# Values estimated by a neural network for materials that may not exist

With ML-r2SCAN, we obtain for a CuTe/β-Ga2O3(-201) Schottky junction an interface energy of 1.24 J/m². Calculations on an YSn3/ZnS(001) Schottky junction with ML-r2SCAN yield an interface energy of -0.42 J/m². Calculations on a Zr2Si/Cd2SeTe(001) Schottky junction with ML-r2SCAN yield an interface energy of -0.01 J/m². Calculations on a Nb3In/InAlAs2(001) Schottky junction with ML-r2SCAN yield an interface energy of 0.43 J/m². Calculations on PdSn3 on H-terminated diamond(001) with ML-r2SCAN yield an interface energy of 0.70 J/m². Calculations on a Na/In2AsP(001) Schottky junction with ML-r2SCAN yield an interface energy of -0.83 J/m². With ML-r2SCAN, we obtain for a Ti2Ga3/Si(001) Schottky junction, with segregated H an interface energy of 0.85 J/m². With ML-r2SCAN, we obtain for CaSi on ZnO(0001) an interface energy of -3.49 J/m². Calculations on a NbIr/ZnSe(001) Schottky junction with ML-r2SCAN yield an interface energy of 1.09 J/m². Calculations on VCoSi on BAs(110) with ML-r2SCAN yield an interface energy of 2.02 J/m². With ML-r2SCAN, we obtain for a HfGa3/Ge(111) Schottky junction an interface energy of 0.96 J/m². Calculations on an OsO2/6H-SiC(000-1) Schottky junction with ML-r2SCAN yield an interface energy of -3.12 J/m². Calculations on Mn5Ge3 on AlGaN2(000-1) with ML-r2SCAN yield an interface energy of 3.01 J/m². Calculations on a LaPt2/O-terminated diamond(111) Schottky junction with ML-r2SCAN yield an interface energy of -3.17 J/m². Calculations on an YPd3/BP(110) Schottky junction with ML-r2SCAN yield an interface energy of 1.26 J/m². Calculations on a Nb3Ge/GaAs(001) Schottky junction with ML-r2SCAN yield an interface energy of 0.51 J/m². With ML-r2SCAN, we obtain for Hf2Cu on InP(001) an interface energy of -0.66 J/m². Calculations on Hf5Si3 on 3C-SiC(001) with ML-r2SCAN yield an interface energy of 1.95 J/m². With ML-r2SCAN, we obtain for a BaSi/diamond(110) Schottky junction an interface energy of 3.97 J/m². With ML-r2SCAN, we obtain for ScNiGa2 on AlGaAs2(001) an interface energy of 0.47 J/m². With ML-r2SCAN, we obtain for a PtTe2/GaAs(001) Schottky junction an interface energy of 0.65 J/m². Calculations on a Ca5Si3/GaN(0001) Schottky junction with ML-r2SCAN yield an interface energy of 0.87 J/m². Calculations on RhPb on c-BN(001) with ML-r2SCAN yield an interface energy of 4.93 J/m². Calculations on a PdGe/InAlP2(001) Schottky junction with ML-r2SCAN yield an interface energy of 0.79 J/m².